Machine-learning estimates, not calculations

{"formula": "CeO2 (110) with a La (001) overlayer", "xc": "ML-estimated r2SCAN+rVV10", "remark": "this method failed a lab check: a work of adhesion's change between two substrates", "work of separation W_sep [J m-2]": 2.33}
{"formula": "Bi2O3 (−101) with a Ni (001) overlayer", "xc": "ML-estimated r2SCAN+rVV10", "remark": "this method failed a lab check: a work of adhesion's change between two substrates", "work of separation W_sep [J m-2]": 1.41}
{"formula": "hcp Tl (0001) covered by orthorhombic Mo2C (101)", "xc": "ML-estimated r2SCAN+rVV10", "work of separation W_sep [J m-2]": 2.02}
{"formula": "trigonal SrMg2N2 (0001) covered by cubic Rb2Te (111)", "xc": "ML-estimated r2SCAN+rVV10", "work of separation W_sep [J m-2]": 0.38}
{"formula": "cubic Mo3Si (100) covered by body-centered tetragonal In (101)", "xc": "ML-estimated r2SCAN+rVV10", "work of separation W_sep [J m-2]": 2.78}
{"formula": "rhombohedral RbSmO2 (0001) covered by rock-salt InTe (110)", "xc": "ML-estimated r2SCAN+rVV10", "remark": "this method failed a lab check: work of separation", "work of separation W_sep [J m-2]": 0.38}
{"formula": "orthorhombic Li2PdO2 (001) covered by orthorhombic Sn2S3 (001)", "xc": "ML-estimated r2SCAN+rVV10", "work of separation W_sep [J m-2]": 0.45}
{"formula": "orthorhombic ScGe2 (001) covered by tetragonal TiGa3 (001)", "xc": "ML-estimated r2SCAN+rVV10", "work of separation W_sep [J m-2]": 2.67}
{"formula": "I4/m Nb5Se4(100) on Fm-3m ThN(100)", "xc": "ML-estimated r2SCAN+rVV10", "work of separation W_sep [J m-2]": 0.82}
{"formula": "cubic Mg2Ge (110) covered by half-Heusler YPtSb (100)", "xc": "ML-estimated r2SCAN+rVV10", "work of separation W_sep [J m-2]": 1.46}
{"formula": "P4/nmm HfSiS(001) on Cmcm ZrSi2(001)", "xc": "ML-estimated r2SCAN+rVV10", "work of separation W_sep [J m-2]": 0.8}
{"formula": "I41md NbP(101) on Cmcm Nb2B3(010)", "xc": "ML-estimated r2SCAN+rVV10", "work of separation W_sep [J m-2]": 3.79}
{"formula": "monoclinic Ag2SiS3 (10-1) covered by cubic Li2S (111)", "xc": "ML-estimated r2SCAN+rVV10", "work of separation W_sep [J m-2]": 0.39}
{"formula": "6H SiC (0001)B covered by β-Zr2N2S (0001)", "xc": "ML-estimated r2SCAN+rVV10", "work of separation W_sep [J m-2]": 1.73}
{"formula": "hexagonal Nb3Te4 (10-10) covered by cubic TiRu (110)", "xc": "ML-estimated r2SCAN+rVV10", "work of separation W_sep [J m-2]": 2.07}
{"formula": "hexagonal Ti (10-10) covered by rock-salt ErAs (100)", "xc": "ML-estimated r2SCAN+rVV10", "work of separation W_sep [J m-2]": 2.5}